| crystal | space group | method | result |
|---|---|---|---|
| ScGe3Al3 | P1 | ML-DFT (r2SCAN) | plasma energy in r2SCAN 2.05 eV |
| La$_{6}$Co$_{8}$Cu$_{3}$Ge$_{6}$As$_{8}$ | P6$_{3}$/mmc, No. 194 | ML-DFT (r2SCAN) | plasma frequency 1.80 eV |
| LaSn$_{2}$Fe$_{9}$ | R$\bar{3}$m, No. 166 | ML-DFT (r2SCAN) | plasma frequency 3.06 eV |
| CaPdZr$_{2}$ | Cmcm, No. 63 | ML-DFT (r2SCAN) | plasma frequency 2.79 eV |
| Mg$_{14}$PtSn | P4/mmm, No. 123 | ML-DFT (r2SCAN) | plasma frequency 5.50 eV |
| cubic CaAuBi | - | ML-r2SCAN+rVV10 | plasma frequency 1.25 eV |
| BaCuIn6 | P4/mmm | ML-DFT (r2SCAN) | plasma frequency 4.76 eV |
| MgZr$_{6}$Rh$_{5}$ | Immm, No. 71 | ML-DFT (r2SCAN) | plasma frequency 3.14 eV |
| Ca2NiN3Al4 | P-4m2 | ML-DFT (r2SCAN) | plasma frequency 3.52 eV |
| LaY$_{3}$Cu$_{4}$Au$_{44}$ | C2, No. 5 | ML-DFT (r2SCAN) | plasma frequency 4.15 eV |
| HfCo4Al | F-43m | ML-DFT (r2SCAN) | plasma frequency 3.38 eV |
| Hf$_{3}$AgC$_{2}$ | P6$_{3}$/mmc, No. 194 | ML-DFT (r2SCAN) | plasma frequency 3.46 eV |
| YTi$_{3}$SnPdW$_{13}$ | P$\bar{4}$m2, No. 115 | ML-DFT (r2SCAN) | plasma frequency 3.27 eV |
| Cu$_{3}$In | Pm$\bar{3}$m, No. 221 | ML-DFT (r2SCAN) | plasma frequency 9.09 eV |
| YIrIn | Pnma, No. 62 | ML-DFT (r2SCAN) | plasma frequency 3.63 eV |
| OsPd$_{3}$B$_{2}$ | Fmm2, No. 42 | ML-DFT (r2SCAN) | plasma frequency 4.12 eV |